Surrogate-model predictions

{"formula": "Pd(111) on top of Zr-terminated Zr₂SnC(0001)", "xc": "ML-predicted r2SCAN+rVV10", "remark": "this method has passed no lab check, and failed one on pairs that react", "interfacial cleavage energy [J/m^2]": 5.25}
{"formula": "Hf(101̄0) [P6₃/mmc] on CdSe(100) [F4̄3m]", "xc": "ML-predicted r2SCAN+rVV10", "remark": "this method failed a lab check: work of separation", "work of separation (WoS) [J/m^2]": 2.62}
{"formula": "TaAs(103) [I4₁md] on Fe(100) [Im3̄m]", "xc": "ML-predicted r2SCAN+rVV10", "work of separation (WoS) [J/m^2]": 3.24}
{"formula": "P42/mnm Bi2MgO6(110) on P213 RuSi(110)", "xc": "ML-predicted r2SCAN+rVV10", "work of separation (WoS) [J/m^2]": 5.01}
{"formula": "P63/mmc Ti2GaN(10-11) on Fm-3m MgSe(100)", "xc": "ML-predicted r2SCAN+rVV10", "remark": "this method failed a lab check: work of separation", "work of separation (WoS) [J/m^2]": 1.01}
{"formula": "Tb(0001) [P6₃/mmc] on Zr₂InN(101̄0) [P6₃/mmc]", "xc": "ML-predicted r2SCAN+rVV10", "work of separation (WoS) [J/m^2]": 2.12}
{"formula": "CoAl(100) [Pm3̄m] on IrGe(001) [Pnma]", "xc": "ML-predicted r2SCAN+rVV10", "work of separation (WoS) [J/m^2]": 4.38}
{"formula": "CoGe₂(111) [Cmce] on CaMg₂Sb₂(0001) [P3̄m1]", "xc": "ML-predicted r2SCAN+rVV10", "remark": "this method failed a lab check: work of separation", "work of separation (WoS) [J/m^2]": 0.97}
{"formula": "NbIr(110) [P4/mmm] on Ba₃As₂O₈(011̄2) [R3̄m]", "xc": "ML-predicted r2SCAN+rVV10", "remark": "this method failed a lab check: work of separation", "work of separation (WoS) [J/m^2]": 1.28}
{"formula": "Fd-3m LaMg2(100) on Pm-3m RbCaF3(110)", "xc": "ML-predicted r2SCAN+rVV10", "remark": "this method failed a lab check: work of separation", "work of separation (WoS) [J/m^2]": 0.78}
{"formula": "MgAl₂O₄(110) [Fd3̄m] on ThO₂(110) [Fm3̄m]", "xc": "ML-predicted r2SCAN+rVV10", "work of separation (WoS) [J/m^2]": 1.46}
{"formula": "NiSb(101̄0) [P6₃/mmc] on KZnF₃(100) [Pm3̄m]", "xc": "ML-predicted r2SCAN+rVV10", "remark": "this method failed a lab check: work of separation", "work of separation (WoS) [J/m^2]": 0.35}
{"formula": "TiAl₃(112) [I4/mmm] on Pb(110) [Fm3̄m]", "xc": "ML-predicted r2SCAN+rVV10", "work of separation (WoS) [J/m^2]": 1.42}
{"formula": "Mg(101̄0) [P6₃/mmc] on YCu₅(101̄0) [P6/mmm]", "xc": "ML-predicted r2SCAN+rVV10", "work of separation (WoS) [J/m^2]": 2.06}
{"formula": "NbIr(110) [P4/mmm] on Co₂MnSi(110) [Fm3̄m]", "xc": "ML-predicted r2SCAN+rVV10", "work of separation (WoS) [J/m^2]": 4.76}
{"formula": "KYS₂(101̄4) [R3̄m] on ThOTe(001) [P4/nmm]", "xc": "ML-predicted r2SCAN+rVV10", "work of separation (WoS) [J/m^2]": 0.41}
{"formula": "BaNbO₃(100) [Pm3̄m] on YGe(010) [Cmcm]", "xc": "ML-predicted r2SCAN+rVV10", "work of separation (WoS) [J/m^2]": 2.8}
{"formula": "Ca(001) on top of RuO₂(110)", "xc": "ML-predicted r2SCAN+rVV10", "remark": "this method has passed no lab check, and failed one on pairs that react", "interfacial cleavage energy [J/m^2]": 3.65}
{"formula": "Mo₃B₂(201) [P4/mbm] on V₃B₄(001) [Immm]", "xc": "ML-predicted r2SCAN+rVV10", "work of separation (WoS) [J/m^2]": 4.77}
{"formula": "NiAl(110) [Pm3̄m] on LuVO₄(110) [I4₁/amd]", "xc": "ML-predicted r2SCAN+rVV10", "remark": "this method failed a lab check: work of separation", "work of separation (WoS) [J/m^2]": 0.78}
{"formula": "Ti(0001) on Ni2Si(101) (Co2Si structure)", "xc": "ML-predicted r2SCAN+rVV10", "remark": "this method has passed no lab check, and failed one on pairs that react", "interfacial cleavage energy [J/m^2]": 4.69}
{"formula": "Co₂Si(100) [Pnma] on Bi₂Se₃(0001) [R3̄m]", "xc": "ML-predicted r2SCAN+rVV10", "remark": "this method failed a lab check: work of separation", "work of separation (WoS) [J/m^2]": 1.92}
{"formula": "SrF₂(110) [Fm3̄m] on YSF(101̄0) [P6₃/mmc]", "xc": "ML-predicted r2SCAN+rVV10", "work of separation (WoS) [J/m^2]": 0.49}
{"formula": "NbP(001) [I4₁md] on W(100) [Im3̄m]", "xc": "ML-predicted r2SCAN+rVV10", "work of separation (WoS) [J/m^2]": 4.62}
{"formula": "Na(110) [Im3̄m] on AlSb(100) [F4̄3m]", "xc": "ML-predicted r2SCAN+rVV10", "remark": "this method failed a lab check: work of separation", "work of separation (WoS) [J/m^2]": 0.97}
{"formula": "Os(101̄1) [P6₃/mmc] on Pd₃B(110) [Pnma]", "xc": "ML-predicted r2SCAN+rVV10", "work of separation (WoS) [J/m^2]": 4.61}
{"formula": "Dy(0001) [P6₃/mmc] on RuAl(110) [Pm3̄m]", "xc": "ML-predicted r2SCAN+rVV10", "work of separation (WoS) [J/m^2]": 3.78}
{"formula": "TaB₂(0001) [P6/mmm] on ThNi₂(0001) [P6/mmm]", "xc": "ML-predicted r2SCAN+rVV10", "work of separation (WoS) [J/m^2]": 5.21}
{"formula": "Pd(001) on NiGe(111) (MnP structure)", "xc": "ML-predicted r2SCAN+rVV10", "remark": "this method has passed no lab check, and failed one on pairs that react", "interfacial cleavage energy [J/m^2]": 3.81}
{"formula": "Cu(001) on top of B-terminated MoB₂(0001)", "xc": "ML-predicted r2SCAN+rVV10", "remark": "this method has passed no lab check, and failed one on pairs that react", "interfacial cleavage energy [J/m^2]": 3.41}
{"formula": "V(100) [Im3̄m] on Nb₂C(201) [Pnma]", "xc": "ML-predicted r2SCAN+rVV10", "work of separation (WoS) [J/m^2]": 5.35}
{"formula": "VN(100) [Fm3̄m] on RuO₂(110) [P4₂/mnm]", "xc": "ML-predicted r2SCAN+rVV10", "work of separation (WoS) [J/m^2]": 2.14}